Learned estimates of DFT results for materials that may not exist (not simulated directly).

GdScO2(O2) (Cm); ML-r²SCAN; compression modulus 161 GPa